## Zn7BeTeSe7 (P3m1)
ML-r2SCAN results
mh: 0.67 m_0